# Surrogate-model predictions for known or invented materials

compound; symmetry; case; functional; remark; result
Sc(0001) bonded to TaN-terminated Ta2N(10−11); -; -; ML-r²SCAN+rVV10; this method failed a lab check; work of separation W_sep 3.64 J m⁻²
hexagonal Fe2BAs3O12; P63/m; V_As×, As-rich growth conditions; ML-r²SCAN+U; -; formation energy E_f 8.34 eV